Estimates, from a fitted model

Columns: ML-estimated thermal expansion coefficient [10⁻⁶/K]; ML-estimated melting point [K]; ML-estimated enthalpy of formation ΔH_f [eV/atom]; ML-estimated volume per atom [Å³]; ML-estimated thermal conductivity [W/(m K)]
HfSi0.0396C0.9504 | 7.3 3913 -1.08 12.84 32.1
KGe6Au4 | 17.8 853 -0.10 20.4 15.8
Ti0.91Nb0.09 | 9.9 1652 -0.02 17.59 12.0
As7.92Te0.08S8.1 | 32.2 585 -0.16 25.2 1.55
HO2V | 13.0 1503 -2.04 8.69 8.2
Cu5Ga2Sr2O10 | 12.2 1577 -1.68 12.71 3.67
Sn5Te4 | 17.9 793 -0.25 31.2 3.75
PbCoSe2S6 | 16.4 707 -0.25 23.0 1.35
SrCO2 | 17.8 1329 -2.27 14.55 2.78
Ta6Ge2O | 7.6 2361 -0.70 15.67 11.1
MnCo1.36Fe0.64O4 | 10.7 1603 -1.68 10.23 4.79
Mg0.4Cd0.6 | 26.4 726 -0.09 21.4 63
LiCr0.16Mn1.84O4 | 12.7 1509 -2.10 10.15 3.19
Hg2Sb2H4O9 | 13.6 816 -1.13 11.34 2.18
Ga4MgSe7 | 9.4 1259 -0.91 24.7 1.66
PbV2Mg4S6O29 | 11.2 1003 -1.98 12.65 2.60
BaMg2H6 | 14.5 1023 -0.41 12.44 3.93
Ga2Zr6Y3Si18C2 | 9.7 1725 -0.63 16.69 16.3
PbTi3 | 11.9 1616 -0.23 18.38 5.9
monoclinic RbH3SO5 (Cc) | 31.1 580 -1.51 12.85 0.92
Y5O4 | 11.1 2279 -2.83 16.03 13.7
SrMnTe2 | 13.6 1447 -1.20 31.8 1.66
Ir7FeBe13Sr | 8.7 1801 -0.45 11.54 16.3
Yb0.2Sc0.8BO3 | 4.1 1966 -3.37 10.54 8.0